# Values estimated by a neural network for possibly hypothetical materials (not calculations)

When Ga₁₆Te₃₉Se₄₅ glass (at.%) is calculated with ML-r²SCAN with HSE06's shift (remark: a learned potential made the glass; this method failed a lab check), the predicted band gap energy by the Tauc method is 0.80 eV.